CaSeO3 (calcium selenite) in Pbcn by ML-DFT (r2SCAN) → atomic volume 14.8 Å^3/atom